Estimates, from a fitted model

For each compound: ML-estimated band gap [electron volts]; ML-estimated Debye characteristic temperature [K]
LiZn₃InS₅: 3.3, 314
InHg₄As₄.₉Br₁.₁: 1.1, 157
RbGaTe₂: 1.7, 146
praseodymium orthotantalate: 4.4, 404
In2Ag4As2Se5: 1.0, 165
BaTeS₂.₉₄Se₀.₀₆: 2.1, 202
BaAlGaSe₄: 3.3, 214
Cd(NCS)₂: 4.0, 187
Ti₀.₈₃P₀.₁₇O₂: 3.2, 597
Ba₀.₉Sr₀.₁Ag₂GeS₄: 2.0, 211
AgPrZrS₄: 1.7, 250
ZnIn₂Se₃.₂S₀.₈: 2.0, 214
BiCeSe₈V₂: 0.43, 187
Cs0.94Rb0.06F: 9.7, 172
BaNaAg₂S₆: 2.0, 212
CH5O2TeCl3: 3.5, 184
EuMg₂Te₂: 1.3, 210
TlO: 1.4, 164
Hg0.15Na0.85NO2: 3.1, 255
Sr₂Ag₂CoS₂O₂: 1.8, 248
Li₀.₂₄Zn₀.₇₆Si₁.₅Ga₀.₅N₃: 4.7, 752
CsAlO3: 4.9, 279
Dy(InO₂)₃: 3.2, 408
KCu₂Cl₃: 4.0, 178